Values estimated by a neural network for materials that may not exist.

* Sr4Si8SnGeRh6 in No. 6: ML-r2SCAN meta-GGA D(E$_{F}$) 0.37 per eV per atom
* cubic SrLaAg$_{4}$ in F$\bar{4}$3m: ML-r2SCAN meta-GGA D(E$_{F}$) 0.7 per eV per atom
* orthorhombic ScMnSi in Pnma: ML-r2SCAN meta-GGA D(E$_{F}$) 0.69 per eV per atom
* Ti4InN5 in Pc: ML-r2SCAN meta-GGA D(E$_{F}$) 0.36 per eV per atom
* CuSc11Rh in C2/m: ML-r2SCAN meta-GGA D(E$_{F}$) 0.9 per eV per atom
* hexagonal ZrCu$_{2}$Mg$_{3}$ in P6$_{3}$/mmc: ML-r2SCAN meta-GGA D(E$_{F}$) 0.54 per eV per atom
* tetragonal PdCuPt$_{2}$ in I$\bar{4}$m2: ML-r2SCAN meta-GGA D(E$_{F}$) 1.0 per eV per atom
* trigonal Cu$_{3}$LaGa$_{2}$ in P$\bar{3}$m1: ML-r2SCAN meta-GGA D(E$_{F}$) 0.54 per eV per atom
* hexagonal ThZnAl in P$\bar{6}$2m: ML-r2SCAN meta-GGA D(E$_{F}$) 0.32 per eV per atom
* CaLaCuGe in P-3m1: ML-r2SCAN meta-GGA D(E$_{F}$) 0.25 per eV per atom
* tetragonal VPt$_{4}$Al$_{5}$ in P4/mmm: ML-r2SCAN meta-GGA D(E$_{F}$) 0.32 per eV per atom
* trigonal V$_{12}$Ge$_{3}$Te$_{4}$Se$_{12}$S$_{8}$ in P3m1: ML-r2SCAN meta-GGA D(E$_{F}$) 0.30 per eV per atom
* cubic LaMn$_{2}$ in Fd$\bar{3}$m: ML-r2SCAN meta-GGA D(E$_{F}$) 0.8 per eV per atom
* tetragonal ScTi$_{2}$Sn$_{2}$ in P4/mbm: ML-r2SCAN meta-GGA D(E$_{F}$) 0.48 per eV per atom
* tetragonal GaSi$_{2}$Bi in I$\bar{4}$2d: ML-r²SCAN+rVV10 D(E$_{F}$) 0.066 per eV per atom
* cubic LaMnCu$_{4}$ in F$\bar{4}$3m: ML-r2SCAN meta-GGA D(E$_{F}$) 0.53 per eV per atom
* rhombohedral Li$_{3}$Mn$_{3}$AsS$_{8}$ in R$\bar{3}$m: ML-r2SCAN meta-GGA D(E$_{F}$) 0.30 per eV per atom
* Mg4Ta3In2Ir9 in P2/c: ML-r2SCAN meta-GGA D(E$_{F}$) 0.24 per eV per atom
* tetragonal Zn$_{9}$Fe$_{5}$Cu$_{12}$PtAu$_{3}$ in P4/mmm: ML-r2SCAN meta-GGA D(E$_{F}$) 0.40 per eV per atom
* monoclinic Hf$_{6}$Ir$_{2}$N in C2/m: ML-r2SCAN meta-GGA D(E$_{F}$) 0.7 per eV per atom
* orthorhombic HfTiZn$_{2}$N in Amm2: ML-r2SCAN meta-GGA D(E$_{F}$) 0.38 per eV per atom
* monoclinic Sc$_{3}$AsS in C2/c: ML-r2SCAN meta-GGA D(E$_{F}$) 0.60 per eV per atom
* La4ThSb5 in I4/m: ML-r2SCAN meta-GGA D(E$_{F}$) 0.28 per eV per atom
* Li2Fe3Ag2Ru in Ibam: ML-r2SCAN meta-GGA D(E$_{F}$) 0.45 per eV per atom